Estimated by a model fitted to DFT

Within estimated r2SCAN+rVV10, a film of hexagonal Mo2GaC(10-10) on cubic MgAu(100) is found to have a work of separation of 1.67 J/m².
Within estimated r2SCAN+rVV10, a film of rhombohedral Ni3S2(10-11) on orthorhombic Rb2PtS2(001) (remark: this method failed a lab check: work of separation) is found to have a work of separation of 0.48 J/m².